Machine-learning estimates, not calculations

| formula | method | remark | work of separation [J/m²] |
|---|---|---|---|
| InP(100) [F-43m]/RbF(100) [Fm-3m] | estimated r²SCAN+rVV10 | - | 0.46 |
| PaN(111) [Fm-3m]/SiTe2(0001) [P-3m1] | estimated r²SCAN+rVV10 | - | 2.52 |
| ScRh3(100) [Pm-3m]/BaTe3(001) [P-421m] | estimated r²SCAN+rVV10 | this method failed a lab check: work of separation | 2.5 |
| Pm-3m TbMg(100) on P4/mmm TlAlF4(001) | estimated r²SCAN+rVV10 | this method failed a lab check: work of separation | 1.53 |
| YGe(111) [Cmcm]/Pr2O3(0001) [P-3m1] | estimated r²SCAN+rVV10 | this method failed a lab check: work of separation | 1.32 |
| I4/mmm Pt2Si(112) on Pm-3m VTc(111) | estimated r²SCAN+rVV10 | - | 4.25 |
| Ti(10-11) [P63/mmc]/MgCN2(11-20) [R-3m] | estimated r²SCAN+rVV10 | this method failed a lab check: work of separation | 2.33 |
| Cd(10-10) [P63/mmc]/ZrMo2(110) [Fd-3m] | estimated r²SCAN+rVV10 | - | 2.82 |